Machine-learning estimates, not calculations

## Ni₃Sn₄ (001)/PtSn₂ (110) junction
estimated r2SCAN+rVV10 results
work of separation: 1.53 J/m²

## Ar (100)/KCl (100) junction
estimated r2SCAN+rVV10 results
work of separation: 0.06 J/m²

## TmIn₃ (110)/tetragonal BaTiO₃ (110) junction
estimated r2SCAN+rVV10 results
remark: this method failed a lab check: work of separation
work of separation: 1.42 J/m²

## RhTe (10-11)/Pt₃Te₄ (0001) junction
estimated r2SCAN+rVV10 results
work of separation: 0.66 J/m²

## TiGa₃ (112)/ZnSnAs₂ (100) junction
estimated r2SCAN+rVV10 results
remark: this method failed a lab check: work of separation
work of separation: 1.42 J/m²

## Fe₃C (110)/Mo₂N (101) junction
estimated r2SCAN+rVV10 results
work of separation: 4.59 J/m²

## Ta (110) coating on rock salt-type VN (110)
estimated r2SCAN+rVV10 results
remark: this method has passed no lab check, and failed one on pairs that react
work of separation: 4.71 J/m²

## Pm-3n Mo3Ga(111) on F-43m NiMnSb(111)
estimated r2SCAN+rVV10 results
work of separation: 4.29 J/m²